Rough figures, taken from calculations and perturbed at random.

For the EF − Ev at the interface for the ScIn3/AlGaN2(0001) interface (remark: this method failed its lab check), the approximate r2SCAN with HSE06 band edges value is 2.0 eV.
Here the valence band offset Ev(Ge) − Ev(Si0.53125Ge0.46875) for the Ge/SiGe (46.875% Ge) interface, strained to Si (001) is given by approximate HSE06 + SOC as 0.6 eV.
As for an O vacancy neighboring a W atom occupying a Hf lattice site in hafnium zirconate (HfZrO4) (Pc, ordered alloy), the pairing energy (W_{Hf}′′ + V_{O}^{×} → (W_{Hf}–V_{O})′′, > 0 is attractive) with approximate r2SCAN meta-GGA comes out at about 1.24 eV.
Note that the approximate r2SCAN meta-GGA trap level Et − Ev (3−/4−) for an Al vacancy neighboring a Be atom occupying an Al lattice site in aluminium arsenide (AlAs) (remark: Be_Al–v_Al can rearrange into a lower defect) is about 2.06 eV.
With the approximate HSE06 hybrid DFT functional, the relative energy (As site in bulk-like Al0.25Ga0.75As vs. main interface site) for Bi in place of As at the interface of Al0.25Ga0.75As on GaAs(001) (1.56×10¹⁴ per cm²) works out to about 0.05 eV.
The 3D migration barrier obtained with approximate r2SCAN meta-GGA for interstitial Sb (Sb_{i}) diffusion in calcium difluoride (CaF2) (Fm-3m, fluorite-type, q = +3) (remark: 4 of the search's elastic bands or relaxations gave no result, which could hide a lower path; r2SCAN's barrier changed by -0.60 eV from the smaller supercell to the larger, so it may not be converged in the cell's size) is about 2.3 eV.
For a H interstitial defect in aluminium nitride (AlN), the trap level Et − Ev (1+/1−) at the approximate HSE06 hybrid DFT level of theory is 2.85 eV.
Approximate r2SCAN meta-GGA predicts the minimum computed energy of the pair at 4.52 Å relative to the pair at its shortest separation (total charge +1) for a monovacancy neighboring substitutional P in elemental silicon (Si) to be 0.62 eV.
We consider interstitial La (La_{i}) diffusion in tungsten(IV) selenide (WSe2) (P63/mmc, bulk 2H, q = +3) (remark: r2SCAN's barrier changed by -0.38 eV from the smaller supercell to the larger, so it may not be converged in the cell's size), for which the approximate HSE06 hybrid DFT migration barrier in the (0 0 1) plane is 1.88 eV.
The approximate HSE06 hybrid DFT pairing energy (H_{i}^{•} + H_{i}^{•} → (H_{i}–H_{i})^{••}, > 0 is attractive) for interstitial H next to interstitial H in rutile SnO2 (P42/mnm) is -0.1 eV.
Q: What is the approximate r2SCAN meta-GGA dopant energy in bulk Al0.25Ga0.75As relative to bulk GaAs for substitutional Sb on the As site at the Al0.25Ga0.75As/GaAs(001) interface (areal density 1.56 × 10¹⁴ cm⁻²)? A: 0.0 eV.
Turning to substitutional Al on Si site 1 (2 Mo and 2 Si neighbors) in the film of the amorphous Mo0.33Si0.67/Si contact (sample 3), the approximate HSE06 + SOC segregation energy E_seg from the bulk amounts to about -1.5 eV.
The approximate HSE06 + SOC data give the valence band offset Ev(In0.375Al0.5625Ga0.0625As) − Ev(In0.4375Al0.5625As0.875P0.125) for the In0.375Al0.5625Ga0.0625As/In0.4375Al0.5625As0.875P0.125 interface, strained to InP (110) as about -0.1 eV.
Approximate r2SCAN meta-GGA | F as an interstitial at the interface of Ge on Si(001) (0.84×10¹⁴ per cm²) | energy change on moving the impurity from bulk germanium to the interface | 0.0 eV
The approximate r2SCAN meta-GGA trap level Et − Ev (2−/4−) for a Sr atom occupying a Zr lattice site neighboring a Sr atom occupying a Zr lattice site in m-zirconium(IV) oxide (remark: the host may rearrange around Sr_Zr–Sr_Zr(-2)) is about 0.86 eV.
